Estimates, from a fitted model

# ML-estimated thermal conductivity κ [W/(cm K)]; ML-estimated melting temperature [kelvin]
Hg7KMg3NdTe12 is 0.0039 977
Al2CF2 is 0.10 1613
Na3Ta3BCl21 is 0.0077 528
CrOF is 0.08 1841
Cs3In2Br6Cl3 is 0.0046 741
KGeS0.2N0.8O is 0.025 1252
scandium yttrium nitride (Sc0.09Y0.91N) is 0.073 2783
strontium lanthanum yttrium sulfide (Sr3LaYS6) is 0.011 1881
potassium copper arsenide (K2CuAs) is 0.016 950
P2C is 0.34 867
SrH4SO6 is 0.010 735
LiY0.6Lu0.4F4 is 0.043 1134
magnesium calcium tungsten nitride (Mg2.96Ca0.04WN4) is 0.09 1953
CaZrTaTlS6 is 0.008 1454
InAs4S8 is 0.011 707
LiY0.6Er0.4F4 is 0.040 1116
ZnCd3S12Te4 (space group P-1) is 0.008 804
Ca4AlB3O10 (space group Cm) is 0.025 1644
RuSO (space group P213) is 0.15 1722
K2GdPS2O11 is 0.018 1128
CeIn3S2.4Se3.6 is 0.008 1296
gold phosphide (AuP2) is 0.027 1115
rubidium zinc arsenide (RbZnAs) is 0.032 1172
zirconium manganese indium selenide (ZrMnIn2Se6) is 0.014 1212